- Mg2Pt2Zn (C2/c): ML-DFT (r2SCAN) fraction of daylight transmitted by a 10-nm-thick film 30 %
- scandium platinum arsenide (Sc$_4$Pt$_7$As$_6$) (Im$\bar{3}$m): ML-DFT (r2SCAN) fraction of daylight transmitted by a 10-nm-thick film 24 %
- La-Pd-Zn compound La$_2$PdZn$_2$ (C2/m): ML-DFT (r2SCAN) fraction of daylight transmitted by a 10-nm-thick film 34 %
- Ba-Ag-Cu-Sn compound BaAgCuSn$_2$ (P2$_1$3): ML-DFT (r2SCAN) fraction of daylight transmitted by a 10-nm-thick film 26 %
- HfZr2Ga2Pb4 (P2/c): ML-DFT (r2SCAN) fraction of daylight transmitted by a 10-nm-thick film 17 %
- Sr2Rh4GaB4 (Fmmm): ML-DFT (r2SCAN) fraction of daylight transmitted by a 10-nm-thick film 33 %
- Y-Ni-Al compound Y$_5$Ni$_4$Al (P4/mmm): ML-DFT (r2SCAN) fraction of daylight transmitted by a 10-nm-thick film 34 %
- Sc-Pd-Cu-In compound ScPdCuIn (F$\bar{4}$3m): ML-DFT (r2SCAN) fraction of daylight transmitted by a 10-nm-thick film 50 %
- Sr-Rh-Pd-Ca compound Sr$_2$RhPd$_3$Ca$_4$ (P$\bar{4}$m2): ML-DFT (r2SCAN) fraction of daylight transmitted by a 10-nm-thick film 43 %
- Sr5Mg4Al5Cu4Au8 (P4mm): ML-DFT (r2SCAN) fraction of daylight transmitted by a 10-nm-thick film 36 %
- Ca-Pd-In-Fe compound Ca$_2$Pd$_4$InFe$_3$ (P$\bar{4}$m2): ML-DFT (r2SCAN) fraction of daylight transmitted by a 10-nm-thick film 32 %
- Ta3Mn4Ga (P4/mmm): ML-DFT (r2SCAN) fraction of daylight transmitted by a 10-nm-thick film 16 %